ML-HSE06 hybrid DFT predicts that AlMg2BiO6 (R3, rhombohedral) has an electronic dielectric constant of 3.96.
ML-r2SCAN meta-GGA gives Li6AsS5At (P1, triclinic) a high-frequency dielectric constant ε∞ (r2SCAN) of 4.15.
ML-r2SCAN meta-GGA predicts that Zr2ThO6 (C2/m, monoclinic) has an electronic dielectric constant of 4.18.
ML-HSE06 hybrid DFT predicts that NiMg14SrO16 (P4/mmm, tetragonal) has an electronic dielectric constant of 3.14.
ML-HSE06 hybrid DFT predicts that GaSO5H (C2/c, monoclinic) has an electronic dielectric constant of 2.74.
ML-r2SCAN meta-GGA gives MgCa3Se4 (Cmmm, orthorhombic) an electronic dielectric constant of 5.29.
ML-HSE06 hybrid DFT gives FeMgBiO5 (P21/c, monoclinic) an electronic dielectric constant of 4.32.
ML-HSE06 hybrid DFT predicts that ScMgON (P4/mmm, tetragonal) has an electronic dielectric constant of 5.41.
ML-HSE06 hybrid DFT gives BiInTe (Pnma) an electronic dielectric constant of 13.8.
ML-PBE0 predicts that BeBr2 (beryllium dibromide) (P213, cubic) has an electronic dielectric constant of 2.78.
ML-HSE06 hybrid DFT predicts that CsB3H8 (Cmcm) has an electronic dielectric constant of 2.42.
ML-r2SCAN meta-GGA predicts that Mg9Lu3B3P3O13 (P-1, triclinic) has an electronic dielectric constant of 4.37.
ML-r2SCAN+rVV10 and HSE06 gives CH3MgNa3O7P2 (P21/m, monoclinic) an electronic dielectric constant of 2.36.
ML-HSE06 hybrid DFT predicts that InBa2SbSe5 (Cmc21, orthorhombic) has an electronic dielectric constant of 7.49.
ML-HSEsol gives PbPd2Ba4S5 (R3c, rhombohedral) an electronic dielectric constant of 7.06.
ML-HSE06 hybrid DFT gives W12Y11LiO48 (Cm, monoclinic) an electronic dielectric constant of 4.52.